Machine-learning estimates, not calculations

Compound & Theory & Remark & W$_{sep}$ [J/m2] \\
\hline
Fm-3m CaTe(100) on I41/amd ScPO4(110) & ML-predicted r²SCAN+rVV10 & - & 0.42 \\
P63/mcm Mn5Ge3(10-10) on Pm-3m SrTl(110) & ML-predicted r²SCAN+rVV10 & - & 1.66 \\
Ca(111)/orthorhombic perovskite-type LaInO$_3$(010) stack & ML-predicted r²SCAN+rVV10 & this method failed a lab check: a work of adhesion's change between two substrates & 3.53 \\
cubic ZrC(100) grown on tetragonal Ba$_3$In$_2$O$_6$(001) & ML-predicted r²SCAN+rVV10 & this method failed a lab check: work of separation & 0.96 \\
hexagonal Ti(0001) grown on cubic ZnTe(111)B & ML-predicted r²SCAN+rVV10 & this method failed a lab check: work of separation & 2.21 \\
Pm-3m TbMg(111) on P63/mmc MoS2(0001) & ML-predicted r²SCAN+rVV10 & this method failed a lab check: work of separation & 1.71 \\
tetragonal GeO$_2$(110) grown on orthorhombic BaZnF$_4$(010) & ML-predicted r²SCAN+rVV10 & - & 0.67 \\
cubic Cu(111) grown on monoclinic Cu$_2$SnS$_3$(010) & ML-predicted r²SCAN+rVV10 & this method failed a lab check: work of separation & 1.74 \\
cubic TaN(100) grown on cubic Pb(100) & ML-predicted r²SCAN+rVV10 & - & 1.13 \\
P-3m1 La2O2S(0001) on P63mc PbI2(0001) & ML-predicted r²SCAN+rVV10 & - & 0.21 \\
I4/mcm Zr2Ni(211) on I41/amd Sn(110) & ML-predicted r²SCAN+rVV10 & - & 2.72 \\
tetragonal AgYTe$_2$(001) grown on orthorhombic Ba$_2$ZnBi$_2$(010) & ML-predicted r²SCAN+rVV10 & - & 0.67 \\
cubic Pt(111) grown on hexagonal BeO(0001)A & ML-predicted r²SCAN+rVV10 & this method failed a lab check: work of separation & 1.32 \\
tetragonal Mo$_2$N(101) grown on hexagonal WC(11$\bar{2}$0) & ML-predicted r²SCAN+rVV10 & - & 5.46 \\
Fe(110)/orthorhombic perovskite-type NaTaO$_3$(010) stack & ML-predicted r²SCAN+rVV10 & this method failed a lab check: a work of adhesion's change between two substrates & 0.72 \\
P4/nmm PbBrF(001) on Pm-3m RbMnF3(100) & ML-predicted r²SCAN+rVV10 & - & 0.41 \\